Machine-learned estimates follow: all values approximate what the named method would give, and none is a calculation or measurement. Some random noise has been added.

Property: interstitial trapping energy; system: the defect in silicon made by adding a single Co interstitial to a vacancy with two Sb on neighbouring lattice sites (remark: all defects neutral); estimated HSE06 value: 3.0 eV.
As for substitutional Ta on the Ge site and an extra Na atom between lattice sites in adjacent positions in the Ge lattice, the neutral-state binding energy with estimated HSE06 comes out at 0.6 eV.
For SiGe, ordered as zinc blende (the real alloy is random) with the Pt interstitial sitting right next to vanadium occupying one Si site, the binding energy (drop in energy from two distant neutral defects to one neutral pair) at the estimated HSE06 level of theory is about 1.9 eV.
This section concerns the vacancy-centred P3BiV cluster in Si (Fd-3m), whose total binding energy (neutral cluster relative to all its separate neutral parts, positive if bound) in estimated HSE06 is 6.97 eV.
The estimated HSE06 data give the trapping energy (energy released when the neutral cluster binds one more neutral interstitial) for a vacancy with three As on neighbouring lattice sites in silicon with Al at an interstitial site attached as about 5.0 eV.
For the 1NN complex of Y at a site normally held by Si with a single Ag atom replacing Si in silicon, the pair dissociation energy (energy needed to split the neutral pair into isolated neutral defects) at the estimated HSE06 level of theory is 1.62 eV.
Note that the estimated HSE06 pair dissociation energy (energy needed to split the neutral pair into isolated neutral defects) for an interstitial N atom immediately neighbouring a single Se atom replacing Ge in SiGe is 1.5 eV.
For the incremental binding energy (separate cluster and interstitial minus the combined complex, all neutral) of a single W interstitial trapped by a vacant site bordered by three C in substitutional positions in germanium, estimated HSE06 yields 5.3 eV.
For the first-neighbour pair formed by Cl substituting for Si and Ta substituting for Si in silicon, the estimated HSE06 binding energy (neutral pair relative to its separate neutral parts, positive if bound) is about 2.0 eV.
Based on estimated HSE06, the pair dissociation energy (energy needed to split the neutral pair into isolated neutral defects) for the first-neighbour pair formed by a vacancy on the Ge sublattice and the Br-on-Ge substitution in SiGe is estimated at 2.8 eV.
Question: For Sr at a site normally held by Si in the first coordination shell of the Cr interstitial in Si, what is the pair dissociation energy (energy needed to split the neutral pair into isolated neutral defects) in estimated HSE06? Answer: about 2.54 eV.
Going by estimated HSE06, the cumulative binding energy for the BS2V cluster in Si (Fd-3m) (remark: all defects neutral) should be 6.4 eV.
For the defect-defect binding energy for a single F atom replacing Si paired with an extra Ru atom between lattice sites at nearest-neighbour distance in SiGe (F-43m) (remark: all defects neutral), the estimated HSE06 value is 2.6 eV.
